Compound & Space group & Case & Theory & Remark & (+1/0) charge transition level above the VBM [eV] \\
\hline
monoclinic rubidium tantalum oxide (RbTaO$_{3}$) & C2/m & W$_{Ta}$ center & ML-HSE06 & further charges may be stable & 3.8 \\
monoclinic magnesium molybdenum oxide (MgMoO$_{4}$) & C2/m & V$_{O}$ center & ML-r2SCAN with HSE06 band edges & further charges may be stable & 3.6 \\
monoclinic BGeTe$_{3}$ & C2/m & N$_{Te}$ center & ML-r2SCAN+rVV10 with HSE06 band edges & further charges may be stable & 0.1 \\
monoclinic lutetium tantalum oxide (LuTaO$_{4}$) & P2/c & W$_{Ta}$ center & ML-r2SCAN with HSE06 band edges & further charges may be stable & 3.9 \\
CaSnN2 & I-42d & Sn on Ca's site & ML-r2SCAN with HSE06 band edges & further charges may be stable & 1.9 \\
BeCAsP & Cc & O on P's site & ML-r2SCAN with HSE06 band edges & further charges may be stable & 0.4 \\
cuprite (Cu$_{2}$O) & - & Cd$_{Cu}$ center & ML-r2SCAN with HSE06 band edges & further charges may be stable & 1.3 \\
monoclinic Li$_{3}$VSe$_{2}$S$_{2}$ & Cm & antisite vanadium on the Li sublattice & ML-r2SCAN with HSE06 band edges & further charges may be stable & 1.8 \\
SrAl2F8 & Cmmm & Al on F's site & ML-HSE06 & further charges may be stable & 6.5 \\
orthorhombic titanium tin oxide (TiSn$_{3}$O$_{8}$) & Immm & Sb$_{Sn}$ center & ML-HSE06 & further charges may be stable & 3.0 \\
orthorhombic Cs$_{4}$KVWO$_{4}$F$_{8}$ & Pmm2 & antisite vanadium on the Cs sublattice & ML-DD-RSH-CAM & further charges may be stable & 5.8 \\
monoclinic scandium chromium oxide (ScCrO$_{3}$) & C2/c & V$_{O}$ center & ML-r2SCAN with HSE06 band edges & further charges may be stable & 2.3 \\
MoN2 & P63/mmc & interstitial H & ML-HSE06 & further charges may be stable & 1.5 \\
trigonal WSeS & P$\bar{3}$m1 & Li$_{i}$ center & ML-HSE06 & further charges may be stable & 1.3 \\
orthorhombic strontium lutetium oxide (SrLu$_{2}$O$_{4}$) & Pnma & Lu$_{Sr}$ center & ML-DD-RSH-CAM & further charges may be stable & 6.0 \\
tetragonal Ba$_{2}$PoF$_{2}$ & I4/mmm & I$_{Po}$ center & ML-r2SCAN with HSE06 band edges & further charges may be stable & 2.6 \\
ZnRh$_{2}$O$_{4}$ spinel & - & P$_{Zn}$ center & ML-r2SCAN with HSE06 band edges & further charges may be stable & 2.6 \\
monoclinic scandium sulfide (Sc$_{2}$S$_{3}$) & C2/m & H$_{i}$ center & ML-HSE06 & further charges may be stable & 1.9 \\
tetragonal Ga$_{2}$AsP & P$\bar{4}$m2 & P$_{Ga}$ center & ML-r2SCAN with HSE06 band edges & further charges may be stable & 1.0 \\
monoclinic Ca$_{3}$Mg$_{2}$Cd$_{2}$B$_{6}$Se$_{16}$ & Cm & Y$_{Ca}$ center & ML-HSE06 & further charges may be stable & 2.3 \\
monoclinic Sr(SThN)$_{2}$ & C2/c & N$_{S}$ center & ML-HSE06 & further charges may be stable & 0.7 \\
monoclinic strontium manganese oxide (Sr$_{2}$MnO$_{4}$) & P2$_{1}$/c & La$_{Sr}$ center & ML-HSE06 & further charges may be stable & 2.3 \\
ZnSn2O5 & Cmcm & Li on Zn's site & ML-r2SCAN with HSE06 band edges & further charges may be stable & 0.6 \\
half-Heusler DyPtSb & - & W$_{Sb}$ center & ML-HSE06 & further charges may be stable; 4f levels left out & 0.1 \\
AgBe2InS4 & Pmn21 & In on Be's site & ML-HSE06 & further charges may be stable & 2.8 \\
orthorhombic Al$_{2}$SiO$_{5}$ & Pnma & Cr$_{Al}$ center & ML-HSE06 & further charges may be stable & 1.6 \\
monoclinic Ba$_{3}$NF$_{3}$ & P2$_{1}$/m & P$_{N}$ center & ML-HSE06 & further charges may be stable & 0.7 \\
monoclinic calcium aluminum arsenide (Ca$_{3}$Al$_{2}$As$_{4}$) & C2/c & Ga$_{Al}$ center & ML-r2SCAN with HSE06 band edges & further charges may be stable & 0.0 \\
monoclinic cadmium plutonium chloride (CdPuCl$_{6}$) & C2/m & V$_{Cl}$ center & ML-HSE06 & further charges may be stable & 1.8 \\
cubic lanthanum aluminum oxide (LaAlO$_{3}$) & Pm$\bar{3}$m & V$_{La}$ center & ML-HSE06 & further charges may be stable & 0.4 \\
rhombohedral GeC & R$\bar{3}$m & V$_{C}$ center & ML-HSE06 & further charges may be stable & 0.8 \\
Fe4In2O9 & P-3c1 & O vacancy & ML-DD-RSH-CAM & further charges may be stable & 3.0 \\